MgCa3GeN4 has an ML-estimated highest Raman-active frequency of approximately 773 wavenumbers.

% Li3Nd0.2Pr0.8S3 (P2_12_12_1): ML-estimated maximum zone-centre phonon frequency = 401 cm⁻¹

Figure 3. Structure of Ca1.9Eu0.1Ni7, whose ML-estimated highest zone-center phonon frequency is 304 cm⁻¹.

Among its properties, HfPH has an ML-estimated highest Raman-active frequency of 988 cm⁻¹.

Example 2.3. ZnP2S6 has an ML-estimated highest optical phonon frequency of 671 cm⁻¹.

TeH2 | ML-estimated highest phonon frequency | 62.2 THz

Just to confirm, the room-temperature ML-estimated highest phonon frequency of Ir2S5 is 480 cm⁻¹.

The standard ML-estimated highest phonon frequency of K2Br4Sn is 161 cm⁻¹.

Sample: Pm-3m CeSi6. Known ML-estimated highest zone-centre phonon frequency: 450 cm⁻¹.

Datasheet — Ti0.85Ni0.15O2
ML-estimated highest Raman-active frequency ........ 940 cm⁻¹